Rough figures, taken from calculations and perturbed at random

{"compound": "monoclinic HfO2", "system": "complex of substitutional Sr on the Hf sublattice and Ti substituting for Hf", "method": "approximate HSE06", "transition level above valence band (-2/-3) [eV]": 4.28}